Surrogate-model predictions

Calculations on Pd on Si's site next to Te on Si's site in diamond cubic Si (Fd-3m) with estimated DFT-HSE06 yield an E_bind (positive means attraction) for Pd_Si[0] + Te_Si[+2] -> (Pd_Si–Te_Si)[+2] of 0.85 eV.
Calculations on diffusion of Si-site Te via Si vacancies in fluorite-type cobalt disilicide with surrogate DFT-r2SCAN yield a migration barrier of 2.22 eV.